Output of a DFT surrogate for real and hypothetical materials:

When cubic YPtSb(100) on a cubic BaO(100) substrate is calculated with ML-r2SCAN+rVV10, the shortest nearest-neighbor distance across the interface is 2.12 Å.